Learned estimates of DFT results for possibly hypothetical materials (not simulated directly)

In0.9375Al0.0625As0.5P0.5/AlSb0.5625As0.4375 interface, strained to InAs (001) | ML-HSE06+SOC (remark: this method failed a lab check) | valence band offset ΔE_v (positive if lower in AlAs0.4375Sb0.5625) -0.18 eV
triclinic C6H24N4O8 (P-1), vacancy on the oxygen sublattice (V_O) | ML-HSE06 (remark: further charges may be stable) | trap level E_t − E_v (0/-) 5.47 eV
cubic AuInSn (F-43m), (100) face | ML-r2SCAN | surface energy per unit area 0.63 J m⁻²
Al0.625Ga0.375N/In0.1875Al0.5Ga0.3125N on ZnO(0001) | ML-HSE06+SOC (remark: this method failed a lab check) | conduction band offset ΔE_c (positive if lower in Al0.625Ga0.375N) -0.64 eV
Sb2AsS2 (C2/m), N on S's site | ML-DD-RSH-CAM (remark: further charges may be stable) | trap level E_t − E_v (+/0) 0.01 eV
monoclinic Li5BeRhO5 (C2/m) | ML-r2SCAN | heat of formation -1.97 eV/atom
In0.5625Ga0.4375As0.6875Sb0.3125/In0.6875Ga0.3125As on InP(110) | ML-HSE06+SOC (remark: this method failed a lab check) | conduction band offset ΔE_c (positive if lower in In0.5625Ga0.4375As0.6875Sb0.3125) -0.24 eV
cubic CaY2O4 (Fd-3m), lanthanum substituting for calcium (La_Ca), in the growth limit that most favours this defect | ML-r2SCAN with HSE06 band edges (remark: further charges may be stable) | defect formation energy with E_F halfway between the VBM and CBM -1.49 eV